Estimated by a model fitted to DFT

Q: What does ML-hybrid DFT (HSE06) give for a pair made of a substitutional S impurity at the C site and a substitutional In impurity at the Si site in 4H-silicon carbide in P63mc?
A: The binding energy for Fermi level at the valence band maximum (positive means attraction) is 0.89 eV.

Q: What does ML-predicted hybrid DFT (HSE06) give for a pair made of substitutional Pd and substitutional B in diamond cubic silicon in Fd-3m?
A: The binding energy for neutral pair from neutral constituents (positive means attraction) is 0.8 eV.

Task: estimate the ML-hybrid DFT (HSE06) result for a pair made of a substitutional W impurity at the Hf site and a substitutional Sc impurity at the Hf site in HfO2 (hafnia) in Pca21.
Answer: binding energy for Sc_Hf′ + W_Hf^{•} → (Sc_Hf-W_Hf)^{×} (positive means attraction) 0.28 eV

Q: What does ML-estimated hybrid DFT (HSE06) give for Cd on Zr's site next to interstitial Fe in monoclinic ZrO2 in P21/c?
A: The binding energy for Cd_Zr^{×} + Fe_i^{•••} → (Cd_Zr-Fe_i)^{•••} (positive means attraction) is 0.63 eV.

Q: What does ML-predicted hybrid DFT (HSE06) give for a pair made of a Fe interstitial and a Be interstitial in α-aluminum oxide in R-3c?
A: The binding energy for Be_i^{••} + Fe_i^{•} → (Be_i-Fe_i)^{•••} (positive means attraction) is -0.63 eV.

Q: What does ML-predicted hybrid DFT (HSE06) give for a pair made of a Be interstitial and a substitutional Sn impurity at the Ga site in wurtzite gallium(III) nitride in P63mc?
A: The binding energy for Sn_Ga^{•} + Be_i^{••} + 2 e⁻ → (Sn_Ga-Be_i)^{•} (positive means attraction) is 0.06 eV.

Task: estimate the ML-hybrid DFT (HSE06) result for Ge on In's site next to Ge on In's site in bixbyite In2O3 in Ia-3.
Answer: binding energy for neutral pair from neutral constituents (positive means attraction) -0.3 eV